These calculated values have been blurred a little, so none is exact.

Next is the P_Si defect with 1 Ge and 3 Si in its coordination shell at site 1 in plane 3 of the Si0.5Ge0.5/a-Ti0.50(Si,Ge)0.50 junction (wide sample 10), where approximate r2SCAN (VASP, unrelaxed, cells: 2, k points: 2) puts the ΔΦ_Bn at about -0.4 eV.
Estimated pairing energy (Fermi level at the host's own trapped hole's level, energy cost of separating the pair) for F on O's site next to Zr on Hf's site in monoclinic HfO2 (P21/c) (approximate HSE06): about -0.4 eV.
The value we adopt for the approximate HSE06 metastable transition level ε(1-/2-) measured from the VBM of N on O's site next to N on O's site in cubic Sc2O3 (Ia-3) is 2.5 eV.
The approximate HSE06 data give the transition level ε(2+/1+) measured from the VBM for the Y–Hf complex (Y(Ge)–Hf(Ge)) in alpha-quartz GeO2 (P3121, trigonal) (remark: the host may rearrange around Hf_Ge–Y_Ge(+1); a lower state of Hf_Ge–Y_Ge(+1) may be missing; the host may rearrange around Hf_Ge–Y_Ge(+2)) as about 0.86 eV.
For the vacancy–Sc complex (V(N)–Sc(Al)) in AlN, the transition level ε(1+/0) measured from the VBM at the approximate PBE0 level of theory is about 3.7 eV.
The transition level ε(1+/0) measured from the VBM obtained with approximate HSE06 for Ag on Si's site in diamond cubic Si (Fd-3m) is about 0.2 eV.
Our approximate r2SCAN estimate of the valence-band edge of In0.5Ga0.5As above that of InP for the In0.5Ga0.5As/InP(001) heterojunction is 0.42 eV.
Note that the approximate r2SCAN pairing energy ((Ca(Hf)-Nb(Hf)) (q = -1) formed from Ca(Hf) (q = -2) + Nb(Hf) (q = +1), energy cost of separating the pair) for Ca on Hf's site next to Nb on Hf's site in monoclinic HfO2 (P21/c) is 0.7 eV.
Note that the approximate HSE06 interface segregation energy E_seg with respect to bulk Si for Ge on (001) Si with Pb substitution for either Ge or Si at the interface (1.69 × 10¹⁴ atoms per square centimeter) is about -0.1 eV.
Modelling Zn incorporated on the Y sublattice in bixbyite Y2O3 (remark: some electrons of Zn_Y(-3) may be the host's own) with approximate PBE0, one finds that the metastable transition level ε(2-/3-) measured from the VBM is about 6.0 eV.
Modelling the Y–Sc complex (Y(Zr)–Sc(Hf)) in ordered Hf0.5Zr0.5O2 (Pc, monoclinic, ordered alloy phase) with approximate HSE06, one finds that the pairing energy (neutral defects, energy cost of separating the pair) is about 0.4 eV.
For reference, the approximate r2SCAN+rVV10 work per unit area to separate the interface into two free surfaces for a CaSO4(010)/BaS(100) junction is 0.11 J m⁻².
For CdS0.875Se0.125/ZnSe0.4375Te0.5625 on InP(001), approximate HSE06 + SOC gives the conduction-band edge of ZnSe0.4375Te0.5625 above that of CdS0.875Se0.125 as about 1.08 eV.
Result for migration of the H interstitial in tetragonal ZrO2 (1+ charge state), approximate HSE06 level, energy barrier for three-dimensional migration: about 0.1 eV.
Going by approximate r2SCAN+rVV10, the rigid work of separation for 1L-GaTe on a Tl(0001) electrode should be about 0.38 J m⁻².
The table lists the approximate HSE06 + SOC valence-band edge of In0.375Al0.625P above that of GaP for the Al0.625In0.375P–GaP heterointerface, pseudomorphic on GaP(001) as -0.52 eV.
Note on the Ti–In complex (Ti(Hf)–In(Hf)) in monoclinic HfO2: transition level ε(0/1-) measured from the VBM with approximate HSE06 is 0.44 eV.
